Surrogate-model predictions

{"formula": "α-quartz SiO2", "case": "1NN complex of substitutional S on the O site with the Hf_Si substitutional defect", "xc": "estimated HSE06", "binding energy in the neutral charge state [eV]": 0.08}
{"formula": "zircon-type HfSiO4", "case": "nearest-neighbor pair of the silicon vacancy and arsenic at an oxygen site", "xc": "estimated HSE06", "binding energy for E_F pinned at the conduction band's bottom [eV]": -0.49}
{"formula": "ceria (CeO2)", "case": "Te at an O site next to a vacant O site", "xc": "ML-HSE06", "remark": "shallow levels aren't counted", "E(+2/0) − E_VBM [eV]": 3.04}
{"formula": "zinc-blende InP", "case": "nearest-neighbor pair of an O interstitial and a H_i interstitial", "xc": "ML-HSE06", "binding energy (positive if they attract) (Fermi level at mid-gap) [eV]": 0.43}
{"formula": "β-Ga2O3", "case": "Ge atom occupying a Ga lattice site complexed with a vanadium interstitial", "xc": "ML-estimated HSE", "remark": "shallow levels aren't counted", "transition level below conduction band (+2/+1) [eV]": 0.63}
{"formula": "wurtzite GaN", "case": "complex of one Li atom in an interstitial position and O on the N sublattice at nearest-neighbour separation", "xc": "ML-estimated HSE06", "stabilization energy of the pair in O_N(+1) + Li_i(+1) → O_N–Li_i(+2) [eV]": -0.55}
{"formula": "rhombohedral LaAlO3", "case": "substitutional Si on the O site as a nearest neighbour of the Cu-on-La substitution", "xc": "surrogate HSE06", "complex binding energy for total charge -2 [eV]": 1.51}
{"formula": "4H-SiC", "sg": "P63mc", "case": "one Ag atom in place of a host Si atom next to substitutional N on the C site", "xc": "ML-HSE06", "binding energy, neutral complex from neutral partners [eV]": 3.75}
{"formula": "HfZrO4", "sg": "Pc", "case": "nearest-neighbour configuration of C occupying one O site and a single Cd atom replacing Hf, an ordered alloy", "xc": "estimated HSE06", "binding energy (attraction positive) for C_O(+4) + Cd_Hf(-2) → C_O–Cd_Hf(+2) [eV]": 2.91}
{"formula": "α-Al2O3", "case": "tantalum on the aluminum site beside scandium on the aluminum site", "xc": "surrogate HSE06", "binding energy (positive if they attract) (Sc_Al(0) + Ta_Al(0) → Sc_Al–Ta_Al(0)) [eV]": 0.58}
{"formula": "hexagonal La2O3", "case": "Ga_La substitution paired with substitutional S on the O sublattice", "xc": "ML-estimated HSE06", "remark": "shallow levels aren't counted", "transition level for +2/0 relative to the VBM [eV]": 2.06}
{"formula": "orthorhombic Si2N2O", "case": "Sr substituting for Si and Sr on the Si sublattice on neighbouring sites", "xc": "estimated HSE06", "remark": "shallow levels aren't counted", "0/-1 transition level relative to the CBM (downward) [eV]": 4.21}
{"formula": "CdTe", "case": "Ge interstitial in the +4 charge state, zinc-blende", "xc": "estimated HSE06", "hopping barrier for long-range diffusion [eV]": 1.3}
{"formula": "silicon", "case": "iron interstitial beside antimony on the silicon site", "xc": "estimated HSE06", "defect-pair binding energy for Sb_Si(+1) + Fe_i(+1) → Sb_Si–Fe_i(+2) [eV]": -0.4}
{"formula": "2H-WS2", "case": "Ni on W's site next to interstitial O", "xc": "surrogate HSE06", "binding energy in the neutral charge state [eV]": 0.45}
{"formula": "germanium", "case": "interstitial Mn atom with charge +1", "xc": "ML-r2SCAN", "migration barrier [eV]": 0.34}
{"formula": "wurtzite AlN", "case": "As_N-Mo_Al complex", "xc": "ML-estimated HSE06", "equilibrium binding energy at the valence band's top [eV]": -1.37}
{"formula": "TiN", "sg": "Fm-3m", "case": "vacancy-mediated arsenic diffusion, rock-salt, on Ti's site, paired with a vacancy of Ti", "xc": "ML-predicted r2SCAN", "hopping barrier for long-range diffusion [eV]": 3.36}
{"formula": "monoclinic ZrO2", "sg": "P21/c", "case": "P_Zr-Sn_Zr pair", "xc": "estimated HSE06", "remark": "shallow levels aren't counted", "thermodynamic charge transition level (-1/-3) from the valence band [eV]": 4.41}
{"formula": "wurtzite BeO", "case": "Sc on Be's site next to interstitial C", "xc": "surrogate HSE06", "energy lowering upon pairing, Sc_Be(+1) + C_i(+1) → Sc_Be–C_i(+2) [eV]": -0.3}
{"formula": "h-BN", "sg": "P63/mmc", "case": "nearest-neighbor pair of phosphorus in place of one nitrogen atom and hafnium on the boron site", "xc": "ML-predicted HSE06", "remark": "shallow levels aren't counted", "transition level above valence band (+3/+1) [eV]": 0.25}
{"formula": "Y2O3", "sg": "Ia-3", "case": "sodium migration by the interstitial mechanism, bixbyite, charge +1", "xc": "surrogate r2SCAN", "energy barrier for diffusion (excluding formation) [eV]": 1.43}
{"formula": "zinc-blende GaAs", "case": "Ba_Ga-Fe_i complex", "xc": "estimated HSE06", "remark": "shallow levels aren't counted", "energy of the +1/0 transition above the valence band top [eV]": 0.22}
{"formula": "bixbyite In2O3", "sg": "Ia-3", "case": "complex of Si at an In site and a N atom at an interstitial site", "xc": "ML-HSE06", "remark": "shallow levels aren't counted", "+2/+1 level below the conduction band minimum [eV]": 0.82}